Formula & Symmetry & System & Functional & Result \\
\hline
(201) SrReO3 surface & #62 & - & an ML model of the study of adsorption in HSE06+D4 (starting from r²SCAN+rVV10's structures) & S adsorption energy (HSE06+D4) -2.0 eV \\
(010) Hf4ReZn3 surface & #47 & - & ML-RPBE & adsorption energy of atomic chlorine at the GGA-RPBE level -2.3 eV \\
Sr3P2TiO9 & P63mc & (10-10) surface & an ML model of the study of adsorption in HSE06 (starting from r²SCAN's structures) & HSE06 adsorption energy of CO -0.9 eV \\
(110) Zr2InN surface & #63 & - & ML-RPBE & adsorption energy of atomic oxygen at the GGA-RPBE level -1.8 eV \\
Ba2UBe2As4 & C2/m & (31-1) surface & an ML model of the study of adsorption in HSE06 (starting from r²SCAN+rVV10's structures) & HSE06 adsorption energy of CO -0.7 eV \\
(10-13) Hf2TlC MAX phase surface & - & - & ML-DFT-r2SCAN & H adsorption energy (r2SCAN) -1.3 eV \\
(011) PtNi surface & #62 & - & ML-RPBE & adsorption energy of atomic hydrogen at the GGA-RPBE level -0.4 eV \\
(100) Ag3BS3 surface & #15 & - & an ML model of the study of adsorption in HSE06 (starting from r²SCAN+rVV10's structures) & HSE06 adsorption energy of CO -0.2 eV \\